Surrogate-model predictions

Task: estimate the ML-estimated r2SCAN result for interstitial Zr [+4] in ZnSe (zinc-blende).
Answer: migration barrier 1.81 eV

Q: What does ML-estimated HSE06 give for interstitial Cr carrying total charge +1 in ZrO2 (tetragonal)?
A: The migration enthalpy is 2.17 eV.

Task: estimate the estimated r2SCAN result for interstitial Ge atoms with charge +2 in AlAs [F-43m] (zinc-blende).
Answer: long-range migration barrier 1.38 eV

Task: estimate the ML-predicted r2SCAN result for the Mn interstitial [+3] in orthorhombic Si2N2O.
Answer: migration energy 0.6 eV

Q: What does ML-r2SCAN give for interstitial N, q = 0 in CdTe [F-43m] (zinc-blende)?
A: The diffusion barrier is 0.84 eV.

Task: estimate the ML-estimated r2SCAN result for Cl on C moving with a neighbouring V_C in the 0 charge state in C [Fd-3m] (diamond-cubic).
Answer: migration barrier 6.23 eV

Q: What does ML-predicted r2SCAN give for the +3 state of Ta_i in TiO2 [P42/mnm] (rutile)?
A: The migration barrier is 1.74 eV.

Q: What does surrogate r2SCAN give for Pt interstitial [+4] in Y2O3 (bixbyite)?
A: The migration barrier is 1.99 eV.

Q: What does surrogate r2SCAN give for interstitial Pd diffusion in ZrSiO4 [I41/amd] (zircon-type, charge +2)?
A: The migration barrier is 0.81 eV.

Q: What does ML-r2SCAN give for diffusing C interstitials [-1] in BAs [F-43m] (zinc-blende)?
A: The diffusion barrier is 1.19 eV.

Q: What does ML-HSE06 give for the +2 state of interstitially diffusing Be in BN (zinc-blende)?
A: The rate-limiting migration barrier is 1.23 eV.

Q: What does ML-predicted r2SCAN give for Ga_O + V_O complex [+1] in rutile GeO2?
A: The migration barrier is 3 eV.

Task: estimate the estimated HSE06 result for Fe interstitial, q = +1 in MgO (rock-salt).
Answer: long-range migration barrier 0.22 eV

Task: estimate the estimated r2SCAN result for the Pt_N–V_N complex in ZrN (rock-salt).
Answer: migration barrier 3.74 eV

Q: What does surrogate HSE06 give for Mo_i carrying total charge +1 in Cu2O [Pn-3m] (cuprite)?
A: The hopping barrier for long-range diffusion is 0.73 eV.

Q: What does ML-estimated r2SCAN give for Bi on the W site paired with a W vacancy in W (bcc)?
A: The migration barrier is 2.29 eV.

Q: What does ML-predicted r2SCAN give for Co(Si) diffusing via V(Si), q = +1 in SiC [P63mc] (4H)?
A: The migration barrier is 5.12 eV.

Q: What does ML-estimated r2SCAN give for Ta in interstitial configuration in charge state +2 in Sc2O3 [Ia-3] (bixbyite)?
A: The long-range migration barrier is 2.27 eV.

Task: estimate the ML-estimated HSE06 result for the -3 state of Sb(Al) diffusing via V(Al) in θ-Al2O3.
Answer: energy barrier for diffusion (excluding formation) 2.81 eV

Q: What does estimated r2SCAN give for As hopping via vacancies in GaP [F-43m] (zinc-blende, on P's site, paired with a vacancy of P, charge -1)?
A: The long-range migration barrier is 2.83 eV.

Task: estimate the ML-estimated r2SCAN result for the Cr_Nb–V_Nb complex in Nb (bcc).
Answer: migration barrier 1.02 eV

Q: What does ML-estimated r2SCAN give for the +2 state of Ag interstitial in HfO2 [Pca21] (polar orthorhombic)?
A: The activation energy for migration is 1.71 eV.

Task: estimate the estimated HSE06 result for Hf_i carrying total charge +1 in SiO2 [P3221] (α-quartz).
Answer: diffusion barrier 1.02 eV

Task: estimate the ML-estimated HSE06 result for Nb_int in the +1 charge state in Ge (diamond-cubic).
Answer: migration energy 1.58 eV